* BaSn0.75Hf0.25O3/BaSnO3 heterostructure (substrate: Ca0.5Pb0.5HfO3(001)): an ML model of a dielectric-dependent hybrid+SOC (remark: this method failed a lab check) conduction-band edge of the second layer above that of the first layer -1.52 eV
* Ti3Si on amorphous Al2O3, interfacial oxygen 2 nm⁻²: ML-r²SCAN (remark: a learned potential made the glass) unrelaxed W_sep 2.96 J m⁻²
* P63/mmc Zr(10-11) on F-43m CdTe(110): ML-r2SCAN+rVV10 (remark: this method failed a lab check) work of separation 1.92 J m⁻²
* melt-quenched amorphous 34.6Al2O3·49.6SiO2·15.8La2O3: ML-r²SCAN (remark: a learned potential made the glass) estimated band gap E_g including band-tail states 4.31 eV
* ScVF5 (space group P21/c): ML-r2SCAN+U effective mass of electrons 4.3 m_0
* Li2PSiO5 (space group P4/nmm, No. 129), neutral O vacancy (V_{O}), O-rich: ML-r2SCANh energy of formation 4.70 eV
* a-SiO2/a-HfO2 heterostructure with a ternary oxide interlayer of 75 cation% Zr and 25 cation% Ce: ML-r²SCAN (remark: a learned potential made the glass; this method failed a lab check; the HfO2 is largely crystalline) V_t shift -0.294 V
* amorphous Si61Sc32Sr7 oxide: ML-r²SCAN (remark: a learned potential made the glass) formation energy per atom -3.18 eV/atom